Machine-learning estimates, not calculations

cubic InTe (110) on cubic PtAs2 (100) / ML-estimated r2SCAN+rVV10 (remark: this method failed a lab check: work of separation) / work of separation W_sep 1.07 J/m²